Estimates for ideal, clean interfaces

At the surrogate r2SCAN+rVV10 level, Pnma IrSi(101) on Pnma SnS(100) (remark: this method failed a lab check: work of separation) shows a work of separation (WoS) of 0.75 J/m².
At the surrogate r2SCAN+rVV10 level, P4/nmm Bi2OS2(001) on Fm-3m NaBr(100) shows a work of separation (WoS) of 0.26 J/m².
At the surrogate r2SCAN+rVV10 level, Tm(0001) on top of InTe(100) shows a work of separation (WoS) of 2.34 J/m².
According to surrogate r2SCAN+rVV10, Mo3Te4(01-12) on top of TiCoSb(110) (remark: this method failed a lab check: work of separation) has a work of separation (WoS) of 1.29 J/m².
According to surrogate r2SCAN+rVV10, AuI(001) on top of BiInO3(110) has a work of separation (WoS) of 0.32 J/m².
According to surrogate r2SCAN+rVV10, cubic HfO2(111) on top of Ba2BiSbO6(0001) has a work of separation (WoS) of 0.43 J/m².
At the surrogate r2SCAN+rVV10 level, MnGa(001) on top of ScPtSb(100) (remark: this method failed a lab check: work of separation) shows a work of separation (WoS) of 2.5 J/m².
According to surrogate r2SCAN+rVV10, HfGe2(010) on top of Ni3S2(10-11) has a work of separation (WoS) of 2.2 J/m².
According to surrogate r2SCAN+rVV10, YCu5(0001) on top of ScPd3(111) has a work of separation (WoS) of 3.73 J/m².
According to surrogate r2SCAN+rVV10, Ta2C(0001) on top of BaSiO3(001) (remark: this method failed a lab check: work of separation) has a work of separation (WoS) of 0.97 J/m².
At the surrogate r2SCAN+rVV10 level, HoHg(100) on top of Hf3Te2(001) shows a work of separation (WoS) of 1.7 J/m².
At the surrogate r2SCAN+rVV10 level, La2BiO2(101) on top of hexagonal GaN(11-20) (remark: this method failed a lab check: work of separation) shows a work of separation (WoS) of 1.41 J/m².
At the surrogate r2SCAN+rVV10 level, ZnF2(100) on top of KH(110) shows a work of separation (WoS) of 0.6 J/m².
At the surrogate r2SCAN+rVV10 level, Pm-3m LaMg(110) on Pm-3m PbTiO3(110) (remark: this method failed a lab check: work of separation) shows a work of separation (WoS) of 3.17 J/m².
At the surrogate r2SCAN+rVV10 level, NbGa3(001) on top of LaCuO2(01-12) (remark: this method failed a lab check: work of separation) shows a work of separation (WoS) of 1.24 J/m².
At the surrogate r2SCAN+rVV10 level, Au(100) on top of Mo2C(101) shows a work of separation (WoS) of 3.13 J/m².